To the reader: each result here is what a machine-learned model estimates the named functional would give, not a calculation or measurement. Some random noise has been added.

Note on Sr-ended cubic perovskite-type SrVO3(001) covered first with 3.4 H atoms per square nanometre and then with Au(111) (remark: this method has passed no lab check, and failed one on pairs that react): relaxed film-substrate work of separation with estimated r2SCAN+rVV10 is about 1.2 J/m2.
Going by estimated r2SCAN, the interfacial dopant segregation energy for the Se-on-Si substitution at the junction of TiB (relaxed from COD 9008946) and Si(110) (remark: an idealized interface) should be -2.7 eV.
The table lists the estimated r2SCAN work of separation (relaxed separated slabs minus the joined interface, per unit area, with the impurity on its preferred side) for the Pd(001)/MgO(110) (rock salt structure) boundary decorated with a sheet density of 4.0e14 Ti atoms per cm² (remark: not checked against measurements) as 2.1 J/m2.
The estimated HSE06 binding energy for the V_Ti defect immediately neighbouring the Ti monovacancy in anatase TiO2 (remark: all defects neutral) is 1.0 eV.
Evaluating the relaxed work of separation (impurity left on the energetically preferred surface) for B-ended Ta2B(001) (CuAl2 structure) coated with K(110), with H at a dose of 1.0e15 cm^-2 at the boundary (remark: not checked against measurements) with estimated r2SCAN gives about 0.7 J/m2.
Within estimated r2SCAN, the segregation energy (final minus initial energy as the dopant leaves the semiconductor interior for the best interface site) for an interface between Cr and Ge(111) containing Ga on the Ge sublattice (remark: an idealized interface) comes to -0.37 eV.
For Tl(0001) on CrB-type NbB(111) with 6.1 H atoms per square nanometre where the two meet (remark: this method has passed no lab check, and failed one on pairs that react), we find the estimated r2SCAN+rVV10 relaxed adhesion energy (work per area to split the interface, minimized over which surface keeps the impurity) to be 1.1 J/m².
Q: What is the estimated r2SCAN bulk-to-interface transfer energy (dopant energy at the best interface site minus that in the semiconductor) for substitutional As on the Si site at the interface between PtSi and SiGe(110) (remark: an idealized interface)? A: -0.59 eV.
The estimated r2SCAN+rVV10 interfacial work of separation for spinel-type MgGa2O4(001) covered first with 4.3e14 O atoms per square centimetre and then with Au(001) (remark: this method failed a lab check: a work of adhesion's change between two substrates) is 0.70 J/m2.
If estimated r2SCAN is used for an interstitial W atom at the buried interface of Sb-covered Ge(001) (remark: an idealized interface), the resulting bulk-to-interface segregation energy is about -1.9 eV.
Estimated r2SCAN puts the energy of segregation (dopant at the optimal interface site minus dopant in the semiconductor) for one C atom in place of a host Si atom located at the Si(001)/Rh boundary (remark: an idealized interface) at -0.49 eV.
Estimated HSE06 | the nearest-neighbour pair of a single Ti vacancy and a single Re atom replacing Ti in TiO2 (P42/mnm) | pairing energy (isolated neutral defects minus neutral pair, positive if bound) | about 3.9 eV
Turning to an interface between ZrSi2 (C49) and Si(110) containing the Zn_i defect (remark: an idealized interface), the estimated r2SCAN dopant segregation energy (best interface site relative to the semiconductor interior, negative if the interface is preferred) amounts to -2.30 eV.
Question: For the Al_i defect at the Si(001) face beneath a layer of Y5Ge3 (remark: an idealized interface), what is the segregation energy (minimum dopant energy over interface sites minus its energy within the semiconductor) in estimated r2SCAN? Answer: about -1.89 eV.
In this work, the neutral complex binding energy for a pair of adjacent defects in MoS2 (P63/mmc) comprising the N-on-S substitution and Ru on the Mo sublattice at the estimated HSE06 level is 0.35 eV.
